Values estimated by a neural network

pyrochlore erbium dititanate was studied in ML-HSE06, where its ε_inf equals 4.89.
Within ML-r2SCAN+U, the (01-12) surface plane of Ni3WO6 (nickel tungsten oxide) in #148 is found to have an ionization energy of 6.08 eV.
Within ML-HSE06 + spin-orbit coupling, the In0.4375Ga0.5625P/In0.1875Ga0.8125As heterojunction grown on InP(001) (remark: this method failed a lab check) is found to have a VBO (In0.4375Ga0.5625P − In0.1875Ga0.8125As) of -0.33 eV.
Within ML-HSE06 + spin-orbit coupling, AlAs0.5P0.5/In0.3125Ga0.6875P on InP(001) (remark: this method failed a lab check) is found to have a VBO (AlAs0.5P0.5 − In0.3125Ga0.6875P) of -0.31 eV.
the interface between crystalline OsRh and Al2O3 was studied in ML-r2SCAN (remark: a learned potential made the glass; this method failed a lab check), where its EWF equals 5.11 eV.
the Sr–AlGaN2(000-1) interface was studied in ML-r2SCAN with HSE06 band edges (remark: this method failed a lab check), where its Schottky barrier Φ_n equals 2.66 eV.
Within ML-r2SCAN+rVV10, Si-N glass (37 at.% N, balance Si, 2.063 g/cm3) (remark: a learned potential made the glass) is found to have an energy of formation from the elements of -0.43 eV atom⁻¹.
Within ML-r2SCAN with HSE06's shift, Te0.66As0.29Sb0.05 glass (remark: a learned potential made the glass; this method failed a lab check) is found to have a predicted band gap energy by the Tauc method of 0.63 eV.
Within ML-r2SCAN, K2YHf2O2N3 in #166 is found to have a bulk modulus B_0 of 127 GPa.
Sr2Pd3O4 (strontium palladium oxide) in #69 was studied in ML-r2SCAN, where its predicted electronic band gap equals 0.61 eV.
Within ML-HSE06 + spin-orbit coupling, In0.1875Ga0.8125As0.6875Sb0.3125/In0.8125Al0.1875As on InP(110) (remark: this method failed a lab check) is found to have a CBO (In0.8125Al0.1875As − In0.1875Ga0.8125As0.6875Sb0.3125) of -0.07 eV.
amorphous Mg18Se82 was studied in ML-r2SCAN+rVV10 (remark: a learned potential made the glass), where its energy of formation from the elements equals -0.28 eV atom⁻¹.
BeZn2Se3 (beryllium zinc selenide) in #9 was studied in ML-r2SCAN+rVV10, where its electron band mass equals 0.179 m₀.
Sc0.34Ge0.3La0.28Ti0.08O1.69 glass was studied in ML-r2SCAN (remark: a learned potential made the glass), where its form. energy equals -3.14 eV atom⁻¹.
Within ML-r2SCAN, Na4Ca(CN2)3 in #229 is found to have an ε_elec from r2SCAN of 2.94.
Within ML-r2SCAN+rVV10, Zr0.65Bi0.26Hf0.09O1.87 glass (remark: a learned potential made the glass) is found to have a mass density ρ_m of 6.75 g/cm³.